Machine-learning estimates, not calculations

At the surrogate r2SCAN+rVV10 level, a film of hexagonal LaCu2(10-11) on orthorhombic LaScO3(001) (remark: this method failed a lab check: work of separation) shows an interfacial work of separation of 1.41 J/m2.
According to surrogate r2SCAN+rVV10, a film of tetragonal Y2BiO2(103) on tetragonal TaP(103) has an interfacial work of separation of 1.18 J/m2.
According to surrogate r2SCAN+rVV10, P42/mnm IrO2(100) on Fm-3m ZrO2(111) (remark: this method failed a lab check: work of separation) has an interfacial work of separation of 2.73 J/m2.
According to surrogate r2SCAN+rVV10, a film of β-PbF2(110) on orthorhombic Sr2In2O5(100) has an interfacial work of separation of 1.7 J/m2.